# Output of a DFT surrogate for known or invented materials (not first-principles results)

Task: estimate the ML-r2SCAN+rVV10 shifted to the HSE06 gap result for C18H22I2N2O7 [C2].
Answer: V-number 28.6

Task: estimate the ML-DFT-r2SCAN result for U4Pu8Lu3S15O12 [I4/mmm].
Answer: total magnetic moment per atom 1.094 Bohr magnetons per atom

Task: estimate the ML-r2SCAN+rVV10 result for Pu3Be2Ag6Cl22 [Cmcm].
Answer: ΔE to next VB (same spin) 0.013 eV

Q: What does ML-r2SCAN+rVV10 shifted to the HSE06 gap give for Ra2GdSiTe2Pt3 [P21]?
A: The optical absorption edge at 10 μm⁻¹ (direct transitions only) is 1.43 eV.